| Crystal | Space group | Method | Static dielectric constant |
|---|---|---|---|
| CrFeMgO4 | Imma, #74 | ML-r2SCAN+U and HSE06 | 11.1 |
| WMoMn2O6 | Pccm, #49 | ML-r2SCAN+U and HSE06 | 22.9 |
| Al3Sr3N5 | P-1, #2 | ML-DFT-r2SCAN | 15.2 |
| GaCuSi2As4 | I-42m, #121 | ML-HSE06+D3 | 13.0 |